Neural-network predictions:

formula, method, density ρ [g/cc]
amorphous Mg65Sb26Si5Y4 oxide, an ML model of a learned potential, 3.79
"amorphous Si–Ti–Al–O–N (17.4 at.% Si, 14.2 at.% Ti, 4.7 at.% Al, 50.3 at.% O and 13.4 at.% N)", an ML model of a learned potential, 3.10
amorphous GeSiSe (atomic ratio Ge:Si:Se = 45:7:48), an ML model of a learned potential, 4.44
amorphous GeSiTeSe (atomic ratio Ge:Si:Te:Se = 8:17:64:11), an ML model of a learned potential, 4.65
amorphous As50Ge4S28Se18, an ML model of a learned potential, 3.69
amorphous As15Sn12Si4Se57Te12, an ML model of a learned potential, 4.49
amorphous Si₁₈.₈Al₁₄.₁Y₃.₃O₆₃.₈, an ML model of a learned potential, 2.68
"amorphous Al–Si–La–O–N (21.8 at.% Al, 14.8 at.% Si, 2.3 at.% La, 52 at.% O and 9.2 at.% N)", an ML model of a learned potential, 3.04
amorphous Si₂₂.₇Y₁₀.₃La₂.₅O₆₄.₅, an ML model of a learned potential, 3.43
amorphous GeSbTeS (atomic ratio Ge:Sb:Te:S = 20:11:39:30), an ML model of a learned potential, 4.52
amorphous Ge31Sb25S44, an ML model of a learned potential, 4.13
amorphous Si₂₅.₂La₉.₈O₆₅, an ML model of a learned potential, 3.43
amorphous GeAsS (atomic ratio Ge:As:S = 8:24:68), an ML model of a learned potential, 2.67
amorphous GaAsSbTe (atomic ratio Ga:As:Sb:Te = 46:5:16:33), an ML model of a learned potential, 5.26
amorphous SiSbTeS (atomic ratio Si:Sb:Te:S = 11:10:73:6), an ML model of a learned potential, 5.22
amorphous GeSbTeSe (atomic ratio Ge:Sb:Te:Se = 44:12:16:28), an ML model of a learned potential, 5.08
amorphous SiSbTeSe (atomic ratio Si:Sb:Te:Se = 8:11:68:13), an ML model of a learned potential, 5.34
"amorphous Sc–Si–O–N (21.7 at.% Sc, 19.2 at.% Si, 35.5 at.% O and 23.6 at.% N)", an ML model of a learned potential, 3.35
amorphous Sb76Y24 oxynitride with 34% N, an ML model of a learned potential, 5.21
amorphous Al₁₆.₈Si₁₁.₄Ta₅Y₂.₅O₆₄.₃, an ML model of a learned potential, 3.58
amorphous Si80La14Ti6 oxide, an ML model of a learned potential, 2.77
"amorphous Al–Ta–Nb–O–N (30.4 at.% Al, 5.5 at.% Ta, 3.1 at.% Nb, 48.8 at.% O and 12.2 at.% N)", an ML model of a learned potential, 4.20
"amorphous Si–Al–Ta–O–N (24.2 at.% Si, 7.7 at.% Al, 3.2 at.% Ta, 59.1 at.% O and 5.8 at.% N)", an ML model of a learned potential, 2.88
amorphous Si68Y19La13 oxynitride with 19% N, an ML model of a learned potential, 3.62
amorphous SiSe (atomic ratio Si:Se = 5:95), an ML model of a learned potential, 3.91
amorphous GeTe (atomic ratio Ge:Te = 48:52), an ML model of a learned potential, 5.45
amorphous Si55La24Al10Y11 oxide, an ML model of a learned potential, 3.72
amorphous GeSiSbS (atomic ratio Ge:Si:Sb:S = 16:34:23:27), an ML model of a learned potential, 3.81
amorphous GaGeTeSe (atomic ratio Ga:Ge:Te:Se = 12:26:21:41), an ML model of a learned potential, 4.77
amorphous Ti₂₉.₃Si₄O₆₆.₇, an ML model of a learned potential, 4.04
amorphous GaGeSeS (atomic ratio Ga:Ge:Se:S = 3:14:69:14), an ML model of a learned potential, 3.77
"amorphous Si–Ta–Al–O–N (25 at.% Si, 9.3 at.% Ta, 1.4 at.% Al, 42.5 at.% O and 21.9 at.% N)", an ML model of a learned potential, 4.09